Approximate values: calculated results with some random noise added.

The predicted ΔG_seg (bulk → GB) for Cu dissolved in W at 450 K, using approximate DFT (r2SCAN), is about -1.25 eV.
The approximate DFT (r2SCAN) prediction for the energy for Al-site substitution in the Al₀.₂₅Ga₀.₇₅N interior with respect to the main interfacial site of Zn substituting for Al or Ga at the Al₀.₂₅Ga₀.₇₅N/GaN(0001) interface (2.85·10¹⁴ at./cm²) is 0.09 eV.
Note on N_O–Si_Al in rhombohedral perovskite LaAlO₃: lowest total energy found for defects 4.14 Å apart minus that of the nearest pair in the 0 charge state with approximate DFT (r2SCAN) is 0.45 eV.
For interstitial Be (Beᵢ) diffusion in Al₂O₃ (C2/m, θ-phase, 2+ charge state), the approximate DFT (r2SCAN) upper bound for the barrier height of long-range 3-D migration is about 1.7 eV.
Question: For the Ru (112̄3) grain boundary with S at interstitial site 2, what is the E_seg per defect in approximate HSE06 (Ansatz, on a learned potential's structure, coarse mesh)? Answer: about -2.47 eV.
